Estimated by a model fitted to DFT

AlN (space group P63mc), Ge migration by the interstitial mechanism, wurtzite, charge +2 by ML-r2SCAN => migration barrier 1.06 eV
Y3Al5O12 (space group Ia-3d), interstitial Pd diffusion, garnet, charge +2 by ML-HSE06 => migration barrier 1.02 eV